All values below are estimates from a machine-learned model of what the named method would give, not calculations or measurements. Some random noise has been added.

Estimated capture energy (drop in energy on adding one neutral interstitial to the neutral cluster) for the Mn interstitial bound to a single InV defect in Si (ML-HSE06): 2.30 eV.
With the ML-HSE06 functional, the total binding energy (energy released on assembling the neutral cluster from isolated neutral defects) for a vacancy with one N and three Mg on neighbouring lattice sites in germanium works out to about 4.1 eV.
We consider Li on the In sublattice adjacent to one Cl atom in place of a host As atom in In0.5Ga0.5As, with In and Ga in alternate (001) planes (the real alloy is mostly random) (remark: all defects neutral), for which the ML-HSE06 pair binding energy is about 2.0 eV.
Evaluating the segregation energy (best interface site versus semiconductor bulk, negative values favour pile-up) for the Au_i defect sitting between the Sc3In film and the Si(110) surface (remark: an idealized interface) with ML-r2SCAN gives -2.0 eV.
The ML-HSE06 number for the complex binding energy (sum of the two neutral formation energies minus that of the neutral pair) of zinc-blende CdTe containing Cl occupying one Te site and Be occupying one Cd site as nearest neighbours is 0.4 eV.
According to ML-r2SCAN, the film-substrate work of separation (including relaxation, with the impurity remaining on the surface where it is more stable) for the Pb(001)/molybdenum disilicide-type WSi2(110) interface with an amount of S equivalent to 1.58 ML (remark: not checked against measurements) equals about 0.6 J/m².
